## GeTe(100) (Fm3̄m) with an AgAlSe₂(101) (I4̄2d) overlayer
ML-r2SCAN+rVV10 with HSE06 band edges results
conduction band offset of AgAlSe₂ with respect to GeTe: 0.60 eV

## I4/mmm Ba2SnO4(001) on Fd-3m Si(100), fit 2
ML-r2SCAN+rVV10 with HSE06 band edges results
conduction band offset of Ba₂SnO₄ with respect to Si: 0.13 eV